Estimated by a model fitted to DFT

Task: estimate the ML-predicted HSE06 result for Zn migration by the interstitial mechanism in ZrO2 (space group P42/nmc) (tetragonal, charge +2).
Answer: migration barrier 1.75 eV

Q: What does ML-predicted r2SCAN give for diffusion of Zr-site Cl via Zr vacancies in rock-salt zirconium(III) nitride (space group Fm-3m, no. 225)?
A: The migration barrier is 3.28 eV.

Q: What does ML-estimated r2SCAN give for interstitial C (C_i) diffusion in zircon-type ZrSiO4 (space group I41/amd, no. 141) (net charge +4)?
A: The migration barrier is 1.62 eV.

Task: estimate the estimated r2SCAN result for P migration by the interstitial mechanism in WSe2 (space group P63/mmc) (bulk 2H, charge +1).
Answer: migration barrier 1.08 eV

Q: What does surrogate HSE06 give for diffusion of O-site As via O vacancies in rock-salt magnesium monoxide (space group Fm-3m, no. 225) (singly positive)?
A: The migration barrier is 3.19 eV.

Task: estimate the ML-predicted r2SCAN result for diffusion of Si-site Ru via Si vacancies in orthorhombic nickel monosilicide (space group Pnma, no. 62).
Answer: migration barrier 1.85 eV

Task: estimate the estimated r2SCAN result for H migration by the vacancy mechanism in Au (space group Fm-3m) (fcc, on Au's site, paired with a vacancy of Au).
Answer: migration barrier 0.18 eV

Q: What does ML-predicted HSE06 give for interstitial Hf (Hf_i) diffusion in zinc-blende gallium monoarsenide (space group F-43m, no. 216) (triply positive)?
A: The migration barrier is 2 eV.

Task: estimate the surrogate r2SCAN result for interstitial Pd (Pd_i) diffusion in monoclinic hafnium(IV) oxide (space group P21/c, no. 14) (doubly positive).
Answer: migration barrier 3.71 eV

Task: estimate the ML-estimated r2SCAN result for interstitial Sn (Sn_i) diffusion in zinc-blende ZnTe (space group F-43m, no. 216) (net charge 0).
Answer: migration barrier 0.64 eV

Q: What does estimated r2SCAN give for diffusion of C-site N via C vacancies in 4H-carborundum (space group P63mc, no. 186) (net charge 0)?
A: The migration barrier is 3.77 eV.

Task: estimate the surrogate r2SCAN result for interstitial Zr (Zr_i) diffusion in zinc-blende indium monophosphide (space group F-43m, no. 216) (doubly positive).
Answer: migration barrier 1.49 eV

Task: estimate the ML-predicted HSE06 result for interstitial Fe (Fe_i) diffusion in zinc-blende ZnSe (space group F-43m, no. 216) (net charge 0).
Answer: migration barrier 0.53 eV

Q: What does surrogate r2SCAN give for interstitial B (B_i) diffusion in ordered crystalline indium gallium zinc oxide (space group P2/m, no. 10) (singly negative)?
A: The migration barrier is 1.65 eV.

Task: estimate the ML-HSE06 result for diffusion of Ge-site Be via Ge vacancies in rutile germanium(IV) oxide (space group P42/mnm, no. 136) (net charge -6).
Answer: migration barrier 2.27 eV

Q: What does surrogate HSE06 give for diffusion of O-site I via O vacancies in rhombohedral lithium metatantalate (space group R3c, no. 161) (triply positive)?
A: The migration barrier is 2.56 eV.

Q: What does ML-estimated r2SCAN give for Br migration by the vacancy mechanism in TiO2 (space group I41/amd) (anatase, on O's site, paired with a vacancy of O, charge +3)?
A: The migration barrier is 1.98 eV.

Q: What does ML-estimated r2SCAN give for interstitial Cr (Cr_i) diffusion in diamond-cubic carbon (space group Fd-3m, no. 227) (doubly positive)?
A: The migration barrier is 2.38 eV.

Task: estimate the ML-estimated r2SCAN result for I migration by the vacancy mechanism in Ge (space group Fd-3m) (diamond-cubic, on Ge's site, paired with a vacancy of Ge, charge +2).
Answer: migration barrier 1.56 eV

Q: What does ML-estimated HSE06 give for interstitial Zr (Zr_i) diffusion in zinc-blende gallium(III) antimonide (space group F-43m, no. 216) (singly positive)?
A: The migration barrier is 1.79 eV.

Task: estimate the ML-predicted HSE06 result for interstitial Ge (Ge_i) diffusion in zinc-blende aluminium arsenide (space group F-43m, no. 216) (net charge +4).
Answer: migration barrier 2.03 eV

Q: What does ML-estimated HSE06 give for interstitial N (N_i) diffusion in wurtzite zinc monoxide (space group P63mc, no. 186) (triply negative)?
A: The migration barrier is 1.61 eV.

Task: estimate the surrogate r2SCAN result for interstitial Pd (Pd_i) diffusion in β-gallium sesquioxide (space group C2/m, no. 12) (triply positive).
Answer: migration barrier 0.98 eV

Task: estimate the ML-estimated r2SCAN result for N migration by the interstitial mechanism in Cu2O (space group Pn-3m) (cuprite, charge +1).
Answer: migration barrier 0.99 eV

Task: estimate the ML-estimated r2SCAN result for Pt migration by the interstitial mechanism in Sc2O3 (space group Ia-3) (bixbyite, charge +2).
Answer: migration barrier 1.83 eV

Task: estimate the estimated r2SCAN result for interstitial Ta (Ta_i) diffusion in zinc-blende gallium monophosphide (space group F-43m, no. 216) (net charge +5).
Answer: migration barrier 2.58 eV

Q: What does ML-estimated r2SCAN give for interstitial Ru (Ru_i) diffusion in zinc-blende boron monoarsenide (space group F-43m, no. 216) (singly positive)?
A: The migration barrier is 1.93 eV.

Task: estimate the ML-r2SCAN result for diffusion of N-site As via N vacancies in β-trisilicon tetranitride (space group P63/m, no. 176) (triply positive).
Answer: migration barrier 3.86 eV

Task: estimate the ML-predicted HSE06 result for interstitial Ag (Ag_i) diffusion in θ-aluminum(III) oxide (space group C2/m, no. 12) (doubly positive).
Answer: migration barrier 0.45 eV

Q: What does surrogate r2SCAN give for interstitial Ru (Ru_i) diffusion in zinc-blende boron nitride (space group F-43m, no. 216) (doubly positive)?
A: The migration barrier is 3.12 eV.

Task: estimate the ML-HSE06 result for interstitial Nb (Nb_i) diffusion in hexagonal lanthanum sesquioxide (space group P-3m1, no. 164) (net charge +5).
Answer: migration barrier 2.06 eV

Task: estimate the ML-r2SCAN result for diffusion of O-site F via O vacancies in tetragonal strontium titanium trioxide (space group I4/mcm, no. 140) (triply positive).
Answer: migration barrier 0.69 eV